Estimates, from a fitted model

ML-estimated highest phonon frequency [cm⁻¹]
V$_{2.7}$I$_{0.3}$O$_{5}$ 805
Ag$_{3}$As 164
BaCoO$_{3}$Pd 613
W0.5Mo0.5O3 1036
MnCaS2O8 1231
Ce$_{0.06}$Y$_{0.94}$ 157
Li0.95As0.05AgC2 2004
Co$_{2}$O$_{4}$Sr 691
Ga$_{6}$Ge$_{2}$Mn$_{3}$Se$_{16}$ 292
La3AuO6 624
P$_{0.97}$Sc$_{0.03}$ 530
tetragonal Na$_{2}$O$_{8}$Sb$_{3}$ (No. 100) 813
Ca$_{2}$Cl$_{2}$NiO$_{2}$ 611
ClDyS 319
AsCl$_{6}$Cs 375
Ni0.0558Fe0.8742O 523
CuS$_{7}$Sb$_{4}$ 339
ReSe2Br12 303
As$_{2}$MgO$_{6}$ 781
Fe$_{3}$O$_{6}$Rh 667
Nb$_{2}$S$_{9}$Sr$_{3}$Zn 438
Al$_{2}$BaMg$_{2}$Si$_{3}$ 385
AgCl$_{6}$Cs$_{2}$La 278
CuFe$_{2}$H$_{2}$O$_{2}$ 1659